| compound | symmetry | system | functional | remark | result |
|---|---|---|---|---|---|
| 1L WSe2–a-Sc2Hf2O7 interface | - | - | ML-r2SCAN with hybrid band edges | a learned potential made the glass; this method failed a lab check | conduction band lineup (Sc2Hf2O7 measured from WSe2) 1.79 eV |
| 4H-SiC–a-N0.6Ge0.4O2.3 interface | - | - | ML-r2SCAN with hybrid band edges | a learned potential made the glass; this method failed a lab check | conduction band lineup (N0.6Ge0.4O2.3 measured from 4H-SiC) 1.58 eV |
| amorphous La2O3-Y2O3-ZrO2 (33 mol% Y2O3 and 16.5 mol% ZrO2, balance La2O3) | - | - | ML-r2SCAN+rVV10 | a learned potential made the glass | density (d) 5.78 g cm⁻³ |
| NiCr2O4 | Pnma | - | ML-r2SCAN+U and HSE06 | - | total (electronic + ionic) dielectric constant 11.7 |
| amorphous Ge25Si7Sb10Se58 | - | - | ML-r2SCAN+D3 | a learned potential made the glass | estimated bandgap energy with band tails omitted 1.67 eV |
| NaAlBr4 | P-42c | - | ML-r2SCAN+rVV10 | - | estimated E_gap 4.93 eV |
| Ti(0001) on a TiO2-terminated cubic perovskite-structured SrTiO3(001) substrate | - | - | ML-r2SCAN+rVV10 | this method failed a lab check | interfacial work of separation 3.22 J m⁻² |
| rhombohedral Al6Ge5(10-11) covered by rhombohedral ZnPdF6(0001) | - | - | ML-r2SCAN+rVV10 | this method failed a lab check | interfacial work of separation 5.13 J m⁻² |
| cubic LiF(100) grown on orthorhombic Sr3As4(110) | - | - | ML-r2SCAN+rVV10 with HSE06 band edges | - | valence band lineup (LiF measured from Sr3As4) -6.19 eV |
| B12H18N4 | P21/m | - | ML-r2SCAN+rVV10 | - | ΔHf -0.19 eV/atom |
| C2/c Pd5B2(100) on P42/mnm SnO2(100) | - | - | ML-r2SCAN+rVV10 with HSE06 band edges | this method failed a lab check | n-type SBH -0.26 eV |
| AuGe2BO6 | C2 | - | ML-TASK | - | estimated E_gap 2.28 eV |
| La2MnSi(013) surface | Amm2 | - | ML-r²SCAN | - | r2SCAN-calculated sulfur adsorption energy ΔE_S -3.62 eV |
| Sc15Ru8FePt7Si(131) surface | Cm | - | ML-GGA-PBEsol | - | surface energy σ 2.01 J m⁻² |
| Rb2AgNbS4(001) surface | Fddd | from the bulk band edges | ML-r2SCAN+rVV10 | - | VBM depth below vacuum 4.96 eV |
| Ca3La3Bi4Pt6 | Cmcm | - | ML-r²SCAN | - | bare plasma frequency ωpl 2.26 eV |
| Fr2Rb7PbBr11 | Pmmn | - | ML-r2SCAN+rVV10 | - | electron effective mass m* 1.39 m₀ |
| Y2LaPt4Ga3 | P-4m2 | - | ML-r²SCAN | - | estimated E_gap 0.00 eV |
| Ru2HfSn(111) surface | P4/mmm | - | ML-r²SCAN | - | work function Φ 4.33 eV |
| hexagonal WC(10-10) covered by cubic HoHg(111), lattice match 3 | - | - | ML-r2SCAN+rVV10 | this method failed a lab check | interfacial work of separation 3.26 J m⁻² |
| InGaSb (In content 6.25%)/InAlAs (In content 56.25%) interface, coherently strained to (001)-oriented GaAs0.3125Sb0.6875 | - | - | ML-HSE06 with spin–orbit coupling | this method failed a lab check | valence band lineup (In0.0625Ga0.9375Sb measured from In0.5625Al0.4375As) 1.00 eV |
| ZnAs2 | P43212 | As vacancy (VAs), at the defect's most favorable μ limit | ML-r2SCAN with HSE06 band edges | further charges may be stable | formation energy with the Fermi level at midgap 2.18 eV |
| MgS0.25Se0.625Te0.125/CdS0.9375Te0.0625 on InP(110) | - | - | ML-HSE06 with spin–orbit coupling | this method failed a lab check | valence band lineup (MgS0.25Se0.625Te0.125 measured from CdS0.9375Te0.0625) -0.17 eV |
| TiSe2 contact to 1L HfS2 | - | - | ML-r2SCAN+rVV10 with HSE06 band edges | this method failed a lab check | n-type SBH 0.58 eV |